Estimates, from a fitted model

Sc₂LuNbO₇ has an ML-estimated Poisson ratio of 0.31 at room temperature.